| Crystal | Space group | Case | Method | IP [eV] |
|---|---|---|---|---|
| (010)-oriented Rh2CoWO6 surface | P21/c | from the bulk band edges | ML-HSE | 5.9 |
| Cu2P2S7 | C2/m | (001) surface, from the bulk band edges | ML-r²SCAN | 5.9 |
| (10-10)-oriented Ba3SrNb2O9 surface | P-3m1 | from the bulk band edges | ML-HSE | 4.9 |
| (001)-oriented LaAsOS2 surface | P4/nmm | from the bulk band edges | ML-r²SCAN | 5.4 |